At the ML-DFT-r2SCAN level, Sc3RhZn8 (R3m) shows a L* of 77.6.

According to ML-DFT-r2SCAN, Li6La9Mg4Al6Pt15 (P-3m1) has a wavelength at the reflectance minimum of 434 nm.